Surrogate-model predictions

| Formula | Symmetry | Case | Functional | Migration barrier [eV] |
|---|---|---|---|---|
| SiC | P6₃mc, #186 | carbon-vacancy-assisted migration of carbon-site rhenium, 4H, q=-2 | ML-predicted r2SCAN | 3.82 |